Estimated by a model fitted to DFT

Within surrogate r2SCAN+rVV10, Pnna SnWO4(010) on Fm-3m KH(110) is found to have a work of separation of 1.1 J/m². a cubic TbMg(100)/tetragonal CoSn₂(100) junction was studied in surrogate r2SCAN+rVV10, where its work of separation equals 2.59 J/m². P63/mmc TiSe(10-10) on P-4m2 AlInP2(100) [zincblende (110)] was studied in surrogate r2SCAN+rVV10 (remark: this method failed a lab check: work of separation), where its work of separation equals 0.61 J/m². Within surrogate r2SCAN+rVV10, an orthorhombic TaIrTe₄(001)/hexagonal YSi₂(101̄0) junction is found to have a work of separation of 0.47 J/m². Within surrogate r2SCAN+rVV10, Im-3m Nb(100) on P-3m1 Pr2O2S(01-11) (remark: this method failed a lab check: work of separation) is found to have a work of separation of 1.67 J/m². Within surrogate r2SCAN+rVV10, an orthorhombic YGe(010)/orthorhombic ZnSb(001) junction (remark: this method failed a lab check: work of separation) is found to have a work of separation of 1.19 J/m². Within surrogate r2SCAN+rVV10, a cubic Li(111)/hexagonal TaB₂(0001) junction is found to have a work of separation of 3.56 J/m². Within surrogate r2SCAN+rVV10, a rhombohedral GaF₃(011̄2)/monoclinic Al₂Ge₂O₇(111̄) junction is found to have a work of separation of 0.88 J/m².